Rough figures, taken from calculations and perturbed at random.

Within approximate HSE06 hybrid DFT, the metastable (2−/−) charge transition level below the CBM for a vacancy of Zr next to interstitial H in HfZrO4 (Pc, an ordered alloy) comes to 3.69 eV.
The metastable (3−/2−) charge transition level below the CBM obtained with approximate HSE06 hybrid DFT for Mg on Ti's site next to Mg on Ti's site in tetragonal SrTiO3 (I4/mcm) (remark: sensitive to the host's soft mode; the perfect host can distort, which the reference lacks; the host may rearrange around Mg_Ti–Mg_Ti(-2)) is about 2.0 eV.
Modelling the (Ca(Zr) + Ta(Zr)) complex in monoclinic ZrO₂ (remark: the host may rearrange around Ca_Zr–Ta_Zr(+1)) with approximate HSE06 hybrid DFT, one finds that the metastable (0/+) charge transition level below the CBM is 4.0 eV.
Property: metastable (+/2+) charge transition level below the CBM; system: the (Se(As) + Hᵢ) complex in zinc-blende GaAs; approximate HSE06 hybrid DFT value: about 0.40 eV.
Approximate HSE06 hybrid DFT metastable (+/2+) charge transition level below the CBM for C on B's site next to Si on B's site in BN (F-43m): 1.36 eV.
Question: For the (Ge(Al) + v(Al)) complex in sapphire (Al₂O₃) (remark: Ge_Al–v_Al can rearrange into a lower defect), what is the metastable (3−/2−) charge transition level below the CBM in approximate HSE06 hybrid DFT? Answer: 1.21 eV.
As for C on O's site next to interstitial Cu in alpha-quartz SiO2 (P3221) (remark: the host may rearrange around C_O–Cu_i(-3); C_O–Cu_i(-3) may not be converged), the metastable (3−/2−) charge transition level below the CBM with approximate HSE06 hybrid DFT comes out at about 0.86 eV.
The approximate HSE06 hybrid DFT data give the metastable (+/2+) charge transition level below the CBM for the (v(O) + v(O)) complex in θ-Al₂O₃ (#12) as 3.14 eV.
As for the (v(Ge) + v(O)) complex in alpha-quartz GeO₂ (remark: the host may rearrange around v_Ge–v_O(-4); v_Ge–v_O(-4) may not be converged; v_Ge–v_O can rearrange into a lower defect), the metastable (4−/3−) charge transition level below the CBM with approximate HSE06 hybrid DFT comes out at about -0.04 eV.
According to approximate HSE06 hybrid DFT, the metastable (3−/2−) charge transition level below the CBM for the (v(Ga) + Fᵢ) complex in wurtzite GaN (remark: v_Ga–F_i can rearrange into a lower defect) equals about 0.4 eV.
This section concerns the (Hf(In) + N(O)) complex in bixbyite In₂O₃ (remark: Hf_In–N_O(+3) has rearranged away from the named sites), whose metastable (3+/4+) charge transition level below the CBM in approximate HSE06 hybrid DFT is about 2.36 eV.
We consider Ta on Hf's site next to interstitial H in HfO2 (Pca21), for which the approximate HSE06 hybrid DFT metastable (4−/3−) charge transition level below the CBM is 0.5 eV.
